Machine-learning estimates, not calculations

We ran ML-r2SCAN+rVV10 on Pnma Ni3B(010) on P4_12_12 SiO2(101) (remark: this method failed a lab check: work of separation) and found that its work of separation is 2.29 J m-2. When Sr(001) on Al2O3(0001) (corundum structure) is calculated with ML-r2SCAN+rVV10 (remark: this method failed a lab check: a work of adhesion's change between two substrates), the work of separation is 1.66 J m-2. We ran ML-r2SCAN+rVV10 on I41md TaP(101) on Fm-3m PbS(100) (remark: this method failed a lab check: work of separation) and found that its work of separation is 1.73 J m-2. When the interface between Ta(110) and TiC(110) (rock salt structure) is calculated with ML-r2SCAN+rVV10 (remark: this method has passed no lab check, and failed one on pairs that react), the work of separation is 5.25 J m-2. We ran ML-r2SCAN+rVV10 on Pm-3m TmAu(100) on P2_1 HfZrO4(001) [ferroelectric hafnia (100)] (remark: this method failed a lab check: work of separation) and found that its work of separation is 2.69 J m-2. We ran ML-r2SCAN+rVV10 on P4/mbm Mo3B2(100) on P6_3/mmc Mg(0001) and found that its work of separation is 2.86 J m-2. When P2_13 CoSi(100) on Pm-3m FeRh(110) is calculated with ML-r2SCAN+rVV10, the work of separation is 3.79 J m-2. When Pm-3m HfRu(110) on Fm-3m HfO2(110) is calculated with ML-r2SCAN+rVV10 (remark: this method failed a lab check: work of separation), the work of separation is 2.3 J m-2. When Pbcn Mo2C(111) on P-3m1 Ag2F(01-11) is calculated with ML-r2SCAN+rVV10, the work of separation is 2.67 J m-2. We ran ML-r2SCAN+rVV10 on the interface between Al(001) and Ta-terminated TaN(0001) (tungsten carbide structure) (remark: this method has passed no lab check, and failed one on pairs that react) and found that its work of separation is 4.51 J m-2. When Pm-3m TiTc(110) on I4/mcm Zr2Ni(101) is calculated with ML-r2SCAN+rVV10, the work of separation is 4.34 J m-2. When P63/mmc Mg(0001) on P6/mmm VB2(10-11) is calculated with ML-r2SCAN+rVV10, the work of separation is 2.27 J m-2. When Pm-3m SrTl(110) on Pnnm RuP2(010) is calculated with ML-r2SCAN+rVV10 (remark: this method failed a lab check: work of separation), the work of separation is 1.74 J m-2. When Pm-3m HfIr3(110) on I-42d AgInSe2(101) is calculated with ML-r2SCAN+rVV10 (remark: this method failed a lab check: work of separation), the work of separation is 2.61 J m-2. We ran ML-r2SCAN+rVV10 on P6_3/mmc RhTe(10-11) on Ibam V6Si5(010) and found that its work of separation is 3.32 J m-2. When I4/mcm Cr5B3(001) on Pna21 ZnGeN2(010) is calculated with ML-r2SCAN+rVV10 (remark: this method failed a lab check: work of separation), the work of separation is 4.46 J m-2.